{"formula": "BaGe0.25Sn0.75O3/barium titanate heterojunction (substrate: BaSnO3(001))", "xc": "an ML model of a dielectric-dependent hybrid+SOC", "remark": "this method failed a lab check", "hole barrier from BaSn0.75Ge0.25O3 into BaTiO3 [eV]": -0.5}
{"formula": "CaHfTe3", "sg": "Pnma", "case": "neutral Te vacancy, Te-rich", "xc": "ML-DFT-r2SCAN", "ΔEf [eV]": 2.9}
{"formula": "tetragonal lead titanate (100)/orthorhombic germanium selenide (100) heterointerface", "xc": "ML-r2SCAN+rVV10 with HSE06 band edges", "hole barrier from PbTiO3 into GeSe [eV]": -1.4}
{"formula": "α-Mg3Sb2(01-11)/tetragonal ditantalum silicide (112) interface", "xc": "ML-r2SCAN+rVV10", "remark": "this method failed a lab check", "work of separation [J m⁻²]": 2.1}
{"formula": "K2Al2O(OH)6", "sg": "Aea2", "case": "vacant H site (Va_H)", "xc": "ML-r2SCAN with HSE06 band edges", "remark": "further charges may be stable", "(0/1−) acceptor level above the valence band [eV]": 2.4}
{"formula": "YCrF6", "sg": "R-3", "xc": "ML-r2SCAN+U", "modulus of rigidity (G) [GPa]": 21}
{"formula": "Ni3Pd3Ge2Si", "sg": "P-62m", "case": "(20-21) surface", "xc": "an ML model of the study of adsorption in HSE06 (starting from r2SCAN's structures)", "E_ads of OH (HSE06) [eV]": -0.3}
{"formula": "FeP4 (iron tetraphosphide)", "sg": "P-1", "case": "Se-for-P substitution (Se_P), at the chemical potential limit most favorable to the defect", "xc": "ML-r2SCAN with HSE06 band edges", "remark": "further charges may be stable", "energy of defect formation with the Fermi level at the gap centre [eV]": 0.9}
{"formula": "Ca11AlTcP12", "sg": "Pmm2", "xc": "ML-DFT-r2SCAN", "effective mass of a hole (m*h) [mₑ]": 1.7}
{"formula": "cubic Ba3SnO(111)/orthorhombic Cd2GeAs4(100) interface", "xc": "ML-r2SCAN+rVV10", "remark": "this method failed a lab check", "work of separation [J m⁻²]": 1.5}
{"formula": "Zr7UTa8N16", "sg": "P1", "case": "(1-10) face", "xc": "ML-DFT-r2SCAN", "work function Φ [eV]": 3.3}
{"formula": "single-layer MoSi2N4 contacted by rhenium(10-10)", "xc": "ML-r2SCAN+rVV10 with HSE06 band edges", "remark": "this method failed a lab check", "barrier height ΦBn [eV]": 0.2}
{"formula": "single-layer zirconium nitride chloride contacted by iridium(111)", "xc": "ML-r2SCAN+rVV10", "unrelaxed interfacial cleavage energy [J m⁻²]": 0.4}
{"formula": "C14H12CuN4O4", "sg": "Pbca", "xc": "ML-r2SCAN+rVV10", "remark": "without LO-TO splitting", "highest-frequency Γ mode without LO–TO splitting [cm-1]": 3493}
{"formula": "In2Se2Te", "sg": "I41md", "xc": "ML-r2SCAN+rVV10", "me* [mₑ]": 0.24}
{"formula": "Y3Au4Si4", "sg": "Immm", "case": "(001) face", "xc": "ML-RPBE", "CO adsorption energy using the revised PBE functional of Hammer, Hansen and Nørskov [eV]": -0.9}